Estimates, from a fitted model

For each compound: ML-estimated band-gap energy [electron-volts]; ML-estimated coefficient of linear thermal expansion [10⁻⁶/K]
MgHg2Zn2Se5 = 1.4 5.8
Ag₀.₈Na₀.₂Hg₂GaSe₄ = 1.1 7.4
Zn1.84Ni0.16GeO4 = 4.5 3.0
F₁.₉H₀.₁ = 5.4 39
GdBSO₂ = 4.0 9
InSb0.01P0.99 (F-43m) = 1.3 4.6
BaAl₂Ti₂O₈ = 4.7 4.3
Cd₃As₀.₈₁P₁.₁₉ = 0.28 13
BaPS₂.₉O₀.₁ (P2₁/c) = 4.2 17
Sr₃Ta₂CoSe₁₁ = 1.1 15
Cd₀.₇₅In₂.₁Cu₀.₀₁₆Ag₀.₁₈₄Te₄ = 0.9 10
Rb₂Ti(HO)₆ = 4.4 22
Rb₂HgCl₄ = 3.8 35
Tl₄Te₃O₇ = 2.9 19
Pr₂Ir₄O₁₁ = 0.38 7.3
Al₀.₈Mn₀.₂N = 3.7 4.5
SnHf0.57Ti0.43Se3 = 0.76 12
LiCdFeO₃ = 2.2 12
Sr₀.₈Ca₀.₂MoO₄ = 4.3 13
PtGe₃S₈ = 1.9 13
K₃N₆ClO₁₀ = 3.3 34
Cu₆Sc₀.₄Al₃.₆Au₁₄O₃₃ = 1.6 6.6
H₃O = 9.8 33
Eu3MoO7 = 2.6 9